Output of a DFT surrogate for known or invented materials (not simulated directly):

Crystal  Symmetry  Case  Theory  Result
iron (110)/zinc fluoride (110)  -  -  ML-r²SCAN+rVV10 with HSE06 band edges  electron Schottky barrier 1.7 eV
BaSr3Cd2W2O12  P-1  (010) surface  ML-r2SCAN  ionization energy 5.8 eV